ML estimates for real and hypothetical materials.

| Crystal | Space group | Method | Free-carrier plasma frequency [eV] |
|---|---|---|---|
| Ca4Au5Si2 | I-42m | ML-r2SCAN meta-GGA | 2.94 |